Estimated by a model fitted to DFT

Within ML-predicted HSE06, vanadium at an interstitial site complexed with a C dopant on a B site in h-BN is found to have a binding energy of the complex (neutral pair from neutral constituents, positive means attraction) of 2.07 eV.

Be substituting for Al and the Ti_Al substitutional defect side by side in α-Al2O3 was studied in ML-estimated HSE06, where its binding energy of the complex formed via Be_Al(-1) + Ti_Al(+1) → Be_Al–Ti_Al(0) equals 0.77 eV.

The Ta interstitial, q = +3 in MoS2 (P63/mmc) (bulk 2H) was studied in surrogate HSE06, where its diffusion barrier equals 1.59 eV.

Within ML-HSE06, Y on Mg's site next to interstitial Cl in rock-salt MgO is found to have a binding energy when E_F lies at the valence band's top of -0.27 eV.

A complex of Cl in place of one As atom and Si replacing an As atom in zinc-blende BAs was studied in ML-HSE06 (remark: shallow levels aren't counted), where its position of the +1/0 level above the VBM equals 1.1 eV.

P on C's site next to interstitial Be in 4H-SiC was studied in ML-predicted HSE06, where its E_B (neutral) equals 0.34 eV.

Within ML-estimated HSE06, P on In's site next to interstitial F in InGaZnO4 (P2/m) (an ordered alloy) (remark: shallow levels aren't counted) is found to have a (+2/+1) level measured from the valence band maximum of 0.28 eV.

Within ML-predicted HSE06, substitutional B on the Zn site in the first coordination shell of the P-on-O substitution in wurtzite ZnO is found to have a binding energy (positive if they attract) (between neutral defects) of 2.51 eV.

The 1NN complex of substitutional Ag on the W site with the H_i defect in bulk 2H-WSe2 was studied in surrogate HSE06, where its energy released by the reaction Ag_W(-1) + H_i(+1) → Ag_W–H_i(0) equals 0.84 eV.

Within ML-predicted HSE06, an extra, interstitial H atom beside Mg at a Sn site in rutile SnO2 is found to have a charge-conserving binding energy for Mg_Sn(0) + H_i(+1) → Mg_Sn–H_i(+1) of 0.78 eV.

The 1NN complex of Na substituting for In with Zr on the Ga sublattice in CuAu-I ordered InGaAs2 (P-4m2) (an ordered alloy) was studied in ML-predicted HSE06, where its binding energy at E_F = mid-gap equals 0.55 eV.

Vacancy-mediated Li_Sc (V_Sc partner), q = -5 in Sc2O3 (Ia-3) (bixbyite) was studied in ML-r2SCAN, where its diffusion barrier equals 1.85 eV.